U6Ir18Ge11 [Immm] by ML-r²SCAN, quasi-harmonic to first order -> r²SCAN orientation-averaged coefficient of linear thermal expansion at room temperature 8.4 10⁻⁶/K
amorphous 69.6WO3–21.7HfO2–8.7P2O5 (mol%) by ML-r²SCAN+rVV10 (remark: a learned potential made the glass) -> Young's modulus (Y) 43.4 GPa
a-As18Sb9Se73 by an ML model of a learned potential -> mass per unit volume 4.47 g/cm³
Ga5P3Se3 [#25], Mg substituting for Ga by ML-DD-RSH-CAM (remark: further charges may be stable) -> (0/+1) charge transition level above the VBM 0.16 eV
lithium hafnium tin nitride (Li3HfSnN3) [#15], single Li ↔ Sn site swap, charge: 0 by ML-r²SCAN+rVV10 -> energy cost of swapping two nearby atoms 1.39 eV
β-(In0.25Ga0.75)2O3/β-Al0.25In0.25Ga1.5O3 heterojunction grown on β-Al0.75Ga1.25O3(−201) by an ML model of a dielectric-dependent hybrid with spin–orbit coupling (remark: this method failed a lab check) -> conduction band offset of β-Al0.25In0.25Ga1.5O3 with respect to β-In0.5Ga1.5O3 0.31 eV
K3CaMg5Al3P8 [P1] by ML-r2SCAN -> isotropic average of the lattice thermal conductivity tensor at room temperature without isotopic disorder (phonon Boltzmann equation, r2SCAN meta-GGA) 2.52 W/(m K)
yttrium selenide (Y3Se4) [#160], (11-23)-oriented surface by ML-r2SCAN -> specific surface energy 0.52 J m⁻²
amorphous 65.2ZrO2–27.8HfO2–7P2O5 (mol%) by ML-r²SCAN with HSE06's shift (remark: a learned potential made the glass; this method failed a lab check) -> estimated E_Tauc 5.23 eV
AgCuCdSiS4 [I-4], Co on Cu's site by ML-HSE06 (remark: further charges may be stable) -> (0/+1) charge transition level above the VBM 1.42 eV
Li2CdSnSeS3 [#8] by ML-r2SCAN -> bulk modulus B 37.6 GPa
Ga4(Te2S6)3 [#14], (10-2)-oriented surface, from the bulk band edges by ML-HSE06 -> valence band maximum below the vacuum level 6.12 eV